Machine-learning estimates, not calculations

{"compound": "Pm-3n Mo3Si(111) on R-3m KSmS2(0001)", "method": "ML-estimated r2SCAN+rVV10", "remark": "this method failed a lab check: work of separation", "ideal work of separation [J/m^2]": 0.52}